Surrogate-model predictions

compound & method & remark & W_sep [J m-2] \\
\hline
Ti2C(110) (Fd-3m)/AlInAs2(112) (P-4m2) [zincblende (110)] junction & estimated r2SCAN+rVV10 & this method failed a lab check: work of separation & 3.36 \\
CoAl2O4(111) (Fd-3m)/LaGaO3(110) (Pnma) junction & estimated r2SCAN+rVV10 & - & 2.8 \\
LiPd(10-11) (P-6m2)/BeSiN2(010) (Pna21) junction & estimated r2SCAN+rVV10 & this method failed a lab check: work of separation & 1.98 \\
TbTe(100) (Fm-3m)/Nb3B4(001) (Immm) junction & estimated r2SCAN+rVV10 & - & 2 \\
YSi(111) (Cmcm)/ZnSb2O6(101) (P42/mnm) junction & estimated r2SCAN+rVV10 & this method failed a lab check: work of separation & 3.12 \\
Nd2O2S(0001) (P-3m1)/Ca2SnO4(010) (Pbam) junction & estimated r2SCAN+rVV10 & - & 1.38 \\
NiAl(110) on Li3PO4(110) (lithiophosphate structure) & estimated r2SCAN+rVV10 & this method failed a lab check: a work of adhesion's change between two substrates & 0.57 \\
NiGe(001) (Pnma)/Nb5Si3(100) (I4/mcm) junction & estimated r2SCAN+rVV10 & - & 4 \\
ZrW2(100) (Fd-3m)/V3Si(100) (Pm-3n) junction & estimated r2SCAN+rVV10 & - & 5.37 \\
Ga(010) on a LiF(001) substrate & estimated r2SCAN+rVV10 & this method failed a lab check: a work of adhesion's change between two substrates & 0.23 \\
HfRu(111) (Pm-3m)/Cu(100) (Fm-3m) junction & estimated r2SCAN+rVV10 & - & 3.59 \\
Im-3m Ta(110) on I4/mcm Hf2Ge(211) & estimated r2SCAN+rVV10 & - & 4.4 \\
Nb3Te(111) (Pm-3n)/Hf3AlN(001) (Cmcm) junction & estimated r2SCAN+rVV10 & - & 3.3 \\
Pmmn TaNi3(001) on R3m KBrO3(11-20) & estimated r2SCAN+rVV10 & this method failed a lab check: work of separation & 2.16 \\
AlAsO4(01-12) (P3121)/SiO2(100) (P41212) junction & estimated r2SCAN+rVV10 & - & 2.77 \\
Fm-3m Rb2Se(110) on Fm-3m SrO(100) & estimated r2SCAN+rVV10 & - & 0.32 \\